# Neural-network predictions for materials that may not exist (not calculations)

Compound  Method  Remark  Density ρ [g/cm3]
amorphous Ga55S45  ML-r2SCAN+rVV10  a learned potential made the glass  4.0
a-Sc0.68P0.2B0.12O1.279N0.281  ML-r2SCAN+rVV10  a learned potential made the glass  3.4
a-Si11P3Se86  ML-r2SCAN+rVV10  a learned potential made the glass  3.9
a-Ge53As21P26  ML-r2SCAN+rVV10  a learned potential made the glass  4.6
a-Sn37Ga35Ge7Se21  ML-r2SCAN+rVV10  a learned potential made the glass  5.6
a-Si0.98Y0.02O0.577N0.942  ML-r2SCAN+rVV10  a learned potential made the glass  2.9
amorphous In59Al26Ga9Zn6 oxide  ML-r2SCAN+rVV10  a learned potential made the glass  5.8
amorphous 28.2In2O3·34.6MgO·21.8SnO2·15.4HfO2  ML-r2SCAN+rVV10  a learned potential made the glass  6.5
amorphous B65Al30Sr5 oxide  ML-r2SCAN+rVV10  a learned potential made the glass  2.4
a-Si0.7Y0.18Ca0.12O0.583N0.805  ML-r2SCAN+rVV10  a learned potential made the glass  3.4
a-Si0.86Ca0.14O1.495N0.243  ML-r2SCAN+rVV10  a learned potential made the glass  2.5
a-Ge25Si19Te23S33  ML-r2SCAN+rVV10  a learned potential made the glass  3.6
a-Sb48P15Se25S12  ML-r2SCAN+rVV10  a learned potential made the glass  5.0
a-Hf0.55Lu0.4Si0.05O1.447N0.236  ML-r2SCAN+rVV10  a learned potential made the glass  9.3
a-Zr0.73Sr0.27O1.216N0.343  ML-r2SCAN+rVV10  a learned potential made the glass  5.1
amorphous 35Nb2O5·34La2O3·31Al2O3  ML-r2SCAN+rVV10  a learned potential made the glass  5.0
amorphous 58.8ZrO2·17.6Nb2O5·23.5HfO2  ML-r2SCAN+rVV10  a learned potential made the glass  6.0
amorphous Hf52N28Al20 oxide  ML-r2SCAN+rVV10  a learned potential made the glass  7.0
amorphous 42.4ZrO2·16.6Al2O3·15.9La2O3·25.2HfO2  ML-r2SCAN+rVV10  a learned potential made the glass  6.0
amorphous Al65Si27Fe8 oxynitride with 44% N  ML-r2SCAN+rVV10  a learned potential made the glass  3.2
amorphous Hf77Al14Ni9 oxide  ML-r2SCAN+rVV10  a learned potential made the glass  8.7
a-(TiO2)0.54(TeO2)0.46  ML-r2SCAN+rVV10  a learned potential made the glass  4.7
a-Ga11Sb31Te58  ML-r2SCAN+rVV10  a learned potential made the glass  5.7
amorphous Ga27S13Se40Te20  ML-r2SCAN+rVV10  a learned potential made the glass  4.7
amorphous 68.9GeO2·11.1In2O3·20ZnO  ML-r2SCAN+rVV10  a learned potential made the glass  5.0
amorphous Cu69Hf31 oxynitride with 42% N  ML-r2SCAN+rVV10  a learned potential made the glass  7.5
a-(SiO2)0.913(Al2O3)0.087  ML-r2SCAN+rVV10  a learned potential made the glass  2.3
Al70P30 metallic glass (at.%)  ML-DFT-r2SCAN  a learned potential made the glass  3.1
amorphous Hf63Y37 oxynitride with 40% N  ML-r2SCAN+rVV10  a learned potential made the glass  8.1
amorphous 70.1SiO2·13Ta2O5·11.7Al2O3·5.2La2O3  ML-r2SCAN+rVV10  a learned potential made the glass  3.8
a-Ag21Ge3Sb3Se73  ML-r2SCAN+rVV10  a learned potential made the glass  5.5
amorphous 34.7La2O3·30.6Al2O3·34.7ZrO2  ML-r2SCAN+rVV10  a learned potential made the glass  5.1